| Crystal | Symmetry | Case | Method | Result |
|---|---|---|---|---|
| YSi on top of ZnSe(001) | - | - | ML-r2SCAN | specific interfacial energy -1.09 J/m² |
| Ti-Pd-Hg compound TiPd2Hg3 | Fd-3m | - | ML-r2SCAN | ΔEf -0.24 eV per atom |
| magnesium copper germanide (MgCu6Ge2) | P4/mmm | (113) face | ML-r2SCAN | surface energy σ 1.10 J/m² |
| MgAl2SnP4 | I-42m | (101) surface | ML-r2SCAN | IP 5.43 eV |